Machine-learning estimates for materials that may not exist (not simulated directly).

With ML-r2SCAN+rVV10, we obtain for CsCrGeSe$_{3}$ [P2$_{1}$/m] a m$_{h}$* of 1.00 m₀.
Calculations on S$_{0.3}$Ge$_{0.28}$Si$_{0.23}$Te$_{0.11}$Sb$_{0.08}$ glass with ML-r2SCAN+D3 (remark: a learned potential made the glass) yield a predicted E$_{gap}$ (excl. tail states) of 1.39 eV.
Calculations on orthorhombic Pb$_{2}$OClF(010) on a tetragonal tin monoxide (001) substrate with ML-r2SCAN+rVV10 with HSE06 band edges yield a band offset VBM(Pb$_{2}$OClF) − VBM(SnO) of -2.78 eV.
Calculations on a neutral Pd vacancy in Pd2Te3S [P63/mmc] (Pd-rich) with ML-r2SCAN+rVV10 yield a ΔE$_{f}$ of 1.60 eV.
With ML-HSE06 hybrid DFT, we obtain for v$_{P}$ in Sr$_{3}$In$_{2}$P$_{4}$ [P$\bar{3}$m1] (remark: further charges may be stable) an acceptor ionization energy (1-/0) of 0.92 eV.
With ML-r2SCAN+rVV10 with HSE06 band edges, we obtain for the cubic V$_{3}$Sn(100)/orthorhombic Ag$_{2}$GeS$_{3}$(010) contact (remark: this method failed a lab check) an n-type Schottky barrier height of 0.55 eV.
Calculations on the (001) surface of Ti2Nb2Ge3Pt [Cmcm] with ML-r2SCAN meta-GGA yield a workfunction of 4.16 eV.
With ML-r2SCAN with HSE06 band edges, we obtain for C$_{O}$ in RaSb$_{2}$O$_{6}$ [P$\bar{3}$1m] (under the most favorable growth conditions for the defect) (remark: further charges may be stable) a defect formation energy at mid-gap of 4.66 eV.